1. junction between In₀.₅₆₂₅Ga₀.₄₃₇₅As₀.₀₆₂₅Sb₀.₉₃₇₅ and AlAsSb (50% Sb) grown on GaSb(001): ML-HSE06 + SOC (remark: this method failed a lab check) E_v(In₀.₅₆₂₅Ga₀.₄₃₇₅As₀.₀₆₂₅Sb₀.₉₃₇₅) - E_v(AlAs₀.₅Sb₀.₅) 0.74 eV
2. Ca2W2O7 (space group I41/a): ML-r²SCAN+U shear modulus G 77 GPa
3. orthorhombic Sr₁₈NiSn₆Si₂O₃₆ (space group Fmmm): ML-HSE06 estimated band-gap energy 2.27 eV
4. tetragonal MgGe₄O₅(001) slab (space group I4/m): ML-r²SCAN+U specific surface energy 0.23 J/m^2
5. Ruddlesden–Popper NaPrTiO₄: ML-HSE06 (remark: 4f levels left out) estimated band-gap energy 4.18 eV
6. cubic DyRuP₃ (space group Pm3̄m): ML-r2SCAN free-carrier plasma frequency 4.41 eV
7. orthorhombic Sm₂Y₂AsP₃ (space group Cmcm): ML-r2SCAN ΔH_f -1.83 eV per atom
8. monoclinic calcium orthovanadate (space group P2₁/c): ML-PBEsol bulk elastic modulus 72 GPa